Note: every value here is a machine-learned estimate of the named method's result; none was calculated or measured. Some random noise has been added.

The estimated HSE06 value of the pairing energy (energy released on pairing) for neutral pair from neutral constituents for an interstitial hydrogen atom adjacent to silicon substituting for antimony in zinc-blende gallium antimonide is 1.5 eV.
Evaluating the pairing energy (positive if bound) for neutral pair from neutral constituents for the (Scᵢ + Sc_Ge) complex in zinc-blende SiGe (an ordered alloy) with estimated HSE06 gives 2.5 eV.
Within the estimated r²SCAN approximation, the dopant segregation energy (positive if the dopant prefers the semiconductor interior to every interface site) for a single Na interstitial at the interface between Sc₅Si₃ (Mn5Si3 type) and Si(111) (remark: an idealized interface) takes the value -1.3 eV.
Turning to Yb on SiGe(110) with an extra Cl atom between lattice sites at the interface (remark: an idealized interface), the estimated r²SCAN best-site segregation energy amounts to -5.20 eV.
With estimated r²SCAN, the interface segregation energy for Sb occupying one Si site at the interface of Si(001) with an overlayer of HfMo₂ (remark: an idealized interface) is about -0.51 eV.
For the Nb interstitial at the junction of Ni₃Ge and SiGe(001) (remark: an idealized interface), we find the estimated r²SCAN interfacial segregation energy (energy at the preferred interface site, taking the semiconductor interior as zero) to be -2.1 eV.
The estimated HSE06 pairing energy for neutral pair from neutral constituents (energy released on pairing) for a defect pair of a vacancy on the O sublattice and a substitutional Ge impurity at the Hf site in HfZrO4 (Pc, an ordered alloy) is 0.2 eV.
The estimated r²SCAN prediction for the segregation energy (negative when the best interface site is more stable than a site inside the semiconductor) of the a-Tm₀.₇Al₀.₃O₀.₉₁N₀.₃₉/SiGe₃(001) interface with Sc at an interstitial site (remark: an idealized interface; a learned potential made the glass) is -5.2 eV.
As for a layer of CuAu(101) on a substrate of B-terminated NbB₂(0001) with 1.0e15 atoms/cm² of Zr sandwiched between them (remark: not checked against measurements), the relaxed work of separation (impurity left on the energetically preferred surface) with estimated r²SCAN comes out at about 3.10 J m-2.
The short answer is that the estimated HSE06 binding energy (positive if they attract) (between neutral defects) for In incorporated on the Si sublattice adjacent to N incorporated on the C sublattice in 4H-SiC is 3.5 eV.
Note that the estimated HSE06 sequential binding energy (energy with which the preformed neutral cluster holds one further neutral interstitial) for the F interstitial attached to the vacancy-centred In2V cluster in Si (silicon) is 2.74 eV.
Evaluating the interfacial segregation energy (energy at the preferred interface site, taking the semiconductor interior as zero) for the Nb_i defect at the interface of SiGe(110) with an overlayer of TaSi₂ (CrSi2 type) (remark: an idealized interface) with estimated r²SCAN gives -3.0 eV.
We report the estimated HSE06 association energy (> 0 is attractive) for neutral defects for a pair made of a Si monovacancy and interstitial Pt (V_Si–Ptᵢ) in orthorhombic Si₂N₂O (Cmc2₁) as about 8.8 eV.
